GaTaF6 [Cmm2]; ML-r2SCAN meta-GGA; high-frequency dielectric constant: 2.48